Estimates only: a machine-learned model predicted what each named method would give, and no value below is a calculation or measurement. Some random noise has been added.

We consider one B atom in place of a host Ge atom at the interface of Ge(111) with an overlayer of In (body-centred tetragonal) (remark: an idealized interface), for which the estimated r²SCAN minimum segregation energy (interface minus semiconductor interior, at the most favourable site) is about -0.01 eV.
The estimated HSE06 value of the association energy for neutral defects (isolated defects minus complex) for the (Nb_i + Co_Ge) complex in zinc-blende GeSi (ordered alloy phase) is 2.22 eV.
Turning to Cr$_{\mathrm{Ge}}$-Y$_{\mathrm{Si}}$ in zinc blende Si$_{0.5}$Ge$_{0.5}$ (an ordered alloy), the estimated HSE06 binding energy (> 0 is attractive) for neutral defects amounts to about 2.6 eV.
Density functional theory with estimated HSE06 puts the binding energy E_b for neutral defects (isolated defects minus complex) for Au at the Al position adjacent to Cl at the N position in wurtzite AlN (P63mc) at 5.4 eV.
For reference, the estimated HSE06 binding energy (positive if they attract) (between neutral defects) for the Ge–Y complex (Ge_Si–Y_Si) in diamond cubic Si (Fd-3m) is 0.0 eV.
Evaluating the relaxed adhesion energy (work per area to split the interface, minimized over which surface keeps the impurity) for Ga(010) bonded to MgF₂(110) (rutile structure) with S at 5.9 atoms per nm² in between (remark: this method failed a lab check: a work of adhesion's change between two substrates) with estimated r2SCAN+rVV10 gives 0.4 J/m².
Estimated r²SCAN predicts the interfacial segregation energy (energy at the preferred interface site, taking the semiconductor interior as zero) for Bi occupying one Si site at the interface that SiGe(001) forms with Sb (remark: an idealized interface) to be -1.48 eV.
For NiAl(110)/YF₃(010) (β-YF3 structure) with 1.3e15 O atoms per square centimetre between film and substrate (remark: not checked against measurements), estimated r²SCAN gives the relaxed adhesion energy (work per area to split the interface, minimized over which surface keeps the impurity) as 0.7 J/m².
Method: estimated HSE06; property: binding energy (positive if they attract) (between neutral defects); structure: a boron–copper defect pair (B_W–Cu_i) in 2H-tungsten disulfide; value: 2.2 eV.
[estimated r²SCAN] The dopant segregation energy for a single Cr interstitial in the interfacial region of YPt₂/Si(001) (remark: an idealized interface) is -1.8 eV.
Using estimated HSE06, we find that the attachment energy (one extra neutral interstitial joining a neutral cluster, positive if bound) for the defect in Si made by adding one Ta atom in an interstitial position to a monovacancy with three Sn substituted in its first shell is 2.0 eV.
For interstitial Ag next to interstitial Hf in wurtzite BeO (P63mc), estimated HSE06 gives the E<sub>b</sub> (neutral pair from neutral constituents, energy released on pairing) as -0.6 eV.
Based on estimated r²SCAN, the segregation energy (best interface site versus semiconductor bulk, negative values favour pile-up) for one vanadium atom in an interstitial position at the interface of Yb on Si(001) (remark: an idealized interface) is estimated at -1.6 eV.
